A fitted model's guesses (not calculations):

amorphous TiCaYON (24.1 at.% Ti, 16.6 at.% Ca, 3.1 at.% Y, 29.8 at.% O and 26.4 at.% N)
functional: ML-r2SCAN+rVV10
remark: a learned potential made the glass
mass density: 3.69 g/cm³

MnPSe3 (manganese phosphorus triselenide) (C2/m)
functional: ML-r2SCAN+rVV10
remark: without LO-TO splitting
top zone-centre optical mode: 481 cm-1

In2 Mg3 Rh1 Zr13 (P4/m)
functional: ML-DFT-r2SCAN
plasma frequency ωp: 2.36 eV

O8 Sr1 V3(201) (C2/m), from the bulk band edges
functional: ML-r2SCAN+U
ionization potential (IP): 6.83 eV

C1 Ga2 Mo6 (Fm-3m)
functional: ML-DFT-r2SCAN
plasma frequency ωp: 4.28 eV

HfO2(100) [P42/nmc] on a Pd(100) [Fm-3m] substrate, lattice match 3
functional: ML-r2SCAN+rVV10
remark: this method failed a lab check
W_sep: 1.80 J m⁻²

Sc2InBiAs6Se13 (P-1)
functional: ML-DFT-r2SCAN
ΔEf: -0.55 eV atom⁻¹

film of WC on ZnS(110)
functional: ML-DFT-r2SCAN
interface energy: 2.45 J m⁻²

As3La3Mo2Se10S3 (P312), (0001) surface
functional: ML-r2SCAN+rVV10
ionization potential (IP): 5.64 eV

amorphous SiLaYON (18.4 at.% Si, 17.2 at.% La, 1.9 at.% Y, 56.9 at.% O and 5.6 at.% N)
functional: an ML model of a learned potential
mass density: 4.64 g/cm³

Xe(100) [Fm-3m] on a PdSe2(001) [Pbca] substrate
functional: ML-r2SCAN+rVV10
remark: this method failed a lab check
W_sep: 0.19 J m⁻²

Cs12 F28 Mo1 Sn3 (Immm)
functional: ML-DFT-r2SCAN
bulk modulus: 23.5 GPa

Ga1 Mo1 O8 P2 (C2/m)
functional: ML-r2SCAN+U
bulk modulus: 106 GPa

Ni2B(110) [I4/mcm] on a Nb2Se(100) [C2/m] substrate
functional: ML-r2SCAN+rVV10
remark: this method failed a lab check
W_sep: 2.82 J m⁻²

Hf2 Sb6 Ta3 Ti4 (P2/m)
functional: ML-DFT-r2SCAN
estimated bandgap: 0.00 eV

BaWO4 (P21/c), Nb on W's site
functional: ML-r2SCAN with HSE06 band edges
remark: further charges may be stable
(+1/0) CTL above the VBM: 1.21 eV

film of Mo3Os on CdSe(0001)
functional: ML-DFT-r2SCAN
interface energy: 1.24 J m⁻²

Cu1 Se7 Y8 (Pmm2)
functional: ML-DFT-r2SCAN
plasma frequency ωp: 2.99 eV

Al4 O8 Ti1 (C2/m), Cr replacing Ti
functional: ML-DFT-HSE06
remark: further charges may be stable
(0/-1) CTL above the VBM: 1.99 eV

Lu2 Mg1 Pd1 Sb1(001) (Cmm2)
functional: ML-DFT-r2SCAN
WF: 3.37 eV

C18H10ClN3O3 (P-1)
functional: ML-r2SCAN+rVV10
hole mass: 7.7 m_e

RhPtCuGa (F-43m)
functional: ML-DFT-r2SCAN
bulk modulus: 215 GPa

Cmcm HfGe2(010) on Fm-3m ScN(100)
functional: ML-r2SCAN+rVV10 with HSE06 band edges
remark: this method failed a lab check
Schottky barrier to the conduction band: -0.06 eV

amorphous Y87Pb7B6 oxide
functional: ML-r2SCAN with HSE06's shift
remark: a learned potential made the glass; this method failed a lab check
estimated Tauc gap: 4.08 eV